Surrogate-model predictions

## cubic yttrium(III) oxide (No. 206), Ag–In complex (Ag_{Y}–In_{Y})
estimated HSE06 results
binding energy E_b (positive means attraction) for Ag_{Y}²⁻ + In_{Y}⁻ → (Ag_{Y}-In_{Y})³⁻: -0.22 eV

## low quartz (silicon dioxide), Ba–F complex (Ba_{Si}–F_{i})
ML-estimated HSE06 results
binding energy E_b (positive means attraction) for Fermi energy at the conduction band edge: -0.48 eV

## β-Ga2O3 (C2/m), La on Ga's site next to a vacancy of Ga
ML-predicted HSE06 results
binding energy E_b (positive means attraction) for La_{Ga}⁰ + V_{Ga}⁰ → (La_{Ga}-V_{Ga})⁰: 1.34 eV

## tetragonal rutile stannic oxide, N–P complex (N_{O}–P_{Sn})
surrogate HSE06 results
binding energy E_b (positive means attraction) for Fermi energy at the conduction band edge: 0.87 eV

## silicon-I, Mn–Mn complex (Mn_{i}–Mn_{i})
surrogate HSE06 results
remark: shallow levels aren't counted
(+/0) donor level above the valence band: 0.87 eV

## beta-silicon nitride, Mg–C complex (Mg_{Si}–C_{i})
ML-HSE06 results
remark: shallow levels aren't counted
(2+/+) double donor level above the valence band: 0.2 eV

## wurtzite aluminum nitride, Mo–Zr complex (Mo_{Al}–Zr_{Al})
ML-predicted HSE06 results
remark: shallow levels aren't counted
(4+/3+) transition level below the conduction band: 5.25 eV

## tetragonal strontium titanium oxide, Ba–P complex (Ba_{Sr}–P_{Ti})
ML-predicted HSE06 results
remark: shallow levels aren't counted
(+/-) transition level above the valence band: 3.3 eV

## cubic zinc telluride, O–vacancy complex (O_{Te}–V_{Te})
surrogate HSE06 results
binding energy E_b (positive means attraction) for neutral defects: 0.42 eV

## rhombohedral yttrium oxyfluoride, Zr_{i} diffusion, +4 charge state
ML-estimated HSE06 results
migration barrier: 2.41 eV

## monoclinic HfO2 (P21/c), Li on Hf's site next to interstitial F
ML-HSE06 results
remark: shallow levels aren't counted
(2-/4-) transition level above the valence band: 2.53 eV

## ordered Hf0.5Zr0.5O2 (No. 7), In–Li complex (In_{Hf}–Li_{Zr}), an ordered alloy
surrogate HSE06 results
remark: shallow levels aren't counted
(-/2-) double acceptor level above the valence band: 1.42 eV